At the ML-r2SCAN+rVV10 level, amorphous Te74Si26 oxynitride with 50% N (remark: a learned potential made the glass) shows a formation energy per atom of -0.87 eV per atom. At the ML-r2SCAN+rVV10 with HSE06 band edges level, ML ZrS2 supported on Co(10-10) (remark: this method failed a lab check) shows an n-type SBH of 0.50 eV. According to ML-r²SCAN, Zr3Al2Cu (P4/mmm) has a shear modulus of elasticity of 41.0 GPa. At the ML-r²SCAN level, a neutral O vacancy in BaTb2O4 (Pnma, No. 62) (O-rich) shows an E_form of 6.97 eV.